According to ML-r²SCAN+rVV10 with HSE06 band edges, the AlInN₂ (010) [Pmc2₁] [wurtzite (10-10)]/BaZrO₃ (110) [Pm3̄m] interface has a CBO (AlInN₂ − BaZrO₃) of -0.70 eV.
According to ML-r²SCAN+rVV10 with HSE06 band edges, the HfS₂ (0001) [P3̄m1]/SiO₂ (110) [I4̄2d] interface has a CBO (HfS₂ − SiO₂) of -2.91 eV.
According to ML-r²SCAN+rVV10 with HSE06 band edges, the MoSe₂ (0001) [P6₃/mmc]/MoTe₂ (0001) [P6₃/mmc] interface has a CBO (MoSe₂ − MoTe₂) of 0.05 eV.
According to ML-r²SCAN+rVV10 with HSE06 band edges, the Mg₂Si (111) [Fm3̄m]/Ag₂BaSnSe₄ (010) [I222] interface has a CBO (Mg₂Si − Ag₂BaSnSe₄) of -0.12 eV.
At the ML-r²SCAN+rVV10 with HSE06 band edges level, the CuRhO₂ (101̄4) [R3̄m]/CdSe (110) [F4̄3m] interface shows a CBO (CuRhO₂ − CdSe) of 1.15 eV.
At the ML-r²SCAN+rVV10 with HSE06 band edges level, the BaTe₂ (101) [I4/mcm]/ScAlN₂ (100) [Pmc2₁] [wurtzite (11-20)] interface shows a CBO (BaTe₂ − ScAlN₂) of -1.87 eV.
At the ML-r²SCAN+rVV10 with HSE06 band edges level, P-4m2 AlGaAs2(100) [zincblende (110)] on F-43m CdS(110) shows a CBO (AlGaAs₂ − CdS) of 1.01 eV.
According to ML-r²SCAN+rVV10 with HSE06 band edges, Fm-3m NaBr(100) on R-3m KDyS2(0001) (remark: 4f levels left out) has a CBO (NaBr − KDyS₂) of -1.52 eV.
According to ML-r²SCAN+rVV10 with HSE06 band edges, Pnma SrZnO2(001) on R-3m Bi2Se3(0001) has a CBO (SrZnO₂ − Bi₂Se₃) of 2.96 eV.
At the ML-r²SCAN+rVV10 with HSE06 band edges level, the CdCl₂ (0001) [R3̄m]/Rb₂CaH₄ (001) [I4/mmm] interface shows a CBO (CdCl₂ − Rb₂CaH₄) of -3.35 eV.
At the ML-r²SCAN+rVV10 with HSE06 band edges level, the ScAl₃N₄ (010) [Cm] [wurtzite (11-20)]/Bi₂Ti₄O₁₁ (201) [C2/c] interface shows a CBO (ScAl₃N₄ − Bi₂Ti₄O₁₁) of 2.31 eV.
At the ML-r²SCAN+rVV10 with HSE06 band edges level, P4mm BaTiO3(100) on Pnma NdGaO3(001) (remark: 4f levels left out) shows a CBO (BaTiO₃ − NdGaO₃) of -1.94 eV.
According to ML-r²SCAN+rVV10 with HSE06 band edges, the SrF₂ (111) [Fm3̄m]/ZnS (110) [F4̄3m] interface has a CBO (SrF₂ − ZnS) of 1.68 eV.
At the ML-r²SCAN+rVV10 with HSE06 band edges level, C2/m In2Ge2O7(010) on I4/mmm Ca4As2O(103) shows a CBO (In₂Ge₂O₇ − Ca₄As₂O) of -1.62 eV.
At the ML-r²SCAN+rVV10 with HSE06 band edges level, C2/c Ta2O5(100) on I-42d CuAlS2(110) shows a CBO (Ta₂O₅ − CuAlS₂) of -1.46 eV.
According to ML-r²SCAN+rVV10 with HSE06 band edges, the Ar (111) [Fm3̄m]/SnO₂ (110) [P4₂/mnm] interface, fit 4 has a CBO (Ar − SnO₂) of 5.47 eV.
According to ML-r²SCAN+rVV10 with HSE06 band edges, the Na₃P (0001) [P6₃/mmc]/CaWO₄ (112) [I4₁/a] interface, fit 3 has a CBO (Na₃P − CaWO₄) of 0.22 eV.
At the ML-r²SCAN+rVV10 with HSE06 band edges level, the XeF₄ (102̄) [P2₁/c]/YScO₃ (110) [Pnma] interface shows a CBO (XeF₄ − YScO₃) of -2.53 eV.
At the ML-r²SCAN+rVV10 with HSE06 band edges level, the Ge (100) [Fd3̄m]/CuInSe₂ (110) [I4̄2d] interface shows a CBO (Ge − CuInSe₂) of 0.80 eV.
According to ML-r²SCAN+rVV10 with HSE06 band edges, the WO₃ (001) [P4/nmm]/Sm₂O₂S (011̄1) [P3̄m1] interface (remark: 4f levels left out) has a CBO (WO₃ − Sm₂O₂S) of -4.23 eV.
At the ML-r²SCAN+rVV10 with HSE06 band edges level, the LaBO₃ (101) [Pnma]/LiCl (100) [Fm3̄m] interface shows a CBO (LaBO₃ − LiCl) of -1.05 eV.
At the ML-r²SCAN+rVV10 with HSE06 band edges level, the LiF (100) [Fm3̄m]/SrZn₂As₂ (0001) [P3̄m1] interface shows a CBO (LiF − SrZn₂As₂) of 4.92 eV.
At the ML-r²SCAN+rVV10 with HSE06 band edges level, the GeTe (100) [Fm3̄m]/InPS₄ (100) [I4̄] interface shows a CBO (GeTe − InPS₄) of -0.73 eV.
According to ML-r²SCAN+rVV10 with HSE06 band edges, the CaCO₃ (101̄4) [R3̄c]/MgMoO₄ (110) [C2/m] interface has a CBO (CaCO₃ − MgMoO₄) of 2.49 eV.